L12 HfIr3 (100) on a palmierite-type Ba3P2O8 (0001) substrate by ML-r²SCAN+rVV10 → shortest interatomic distance across the interface 2.30 Å
tetragonal Pb2ZrTiO6 (100) [perovskite (110)] on a monoclinic AlWO4 (20-1) substrate by ML-r²SCAN+rVV10 → shortest interatomic distance across the interface 1.86 Å
loellingite FeAs2 (101) on a cubic SrO (100) substrate by ML-r²SCAN+rVV10 → shortest interatomic distance across the interface 2.03 Å
tetragonal NbPd3 (112) on a CsCl-type NdCd (100) substrate by ML-r²SCAN+rVV10 → shortest interatomic distance across the interface 2.79 Å
Pca21 Bi2MoO6(100) on Fm-3m Th(100) by ML-r²SCAN+rVV10 → shortest interatomic distance across the interface 2.21 Å
Pm-3m NiAl(111) on P63/mmc BaAgP(10-12) by ML-r²SCAN+rVV10 → shortest interatomic distance across the interface 2.24 Å
rhombohedral IrF3 (01-12) on a hexagonal MoTe2 (0001) substrate by ML-r²SCAN+rVV10 → shortest interatomic distance across the interface 2.73 Å
tetragonal MoSi2 (110) on a tetragonal CuAu (101) substrate by ML-r²SCAN+rVV10 → shortest interatomic distance across the interface 2.41 Å